Surrogate-model predictions for known or invented materials:

Al₃CuP₂Se₂ in P-4m2, No. 115, vacant Cu site (Vac(Cu)); ML-DD-RSH-CAM (remark: further charges may be stable); transition level above valence band (0/-1): 0.2 eV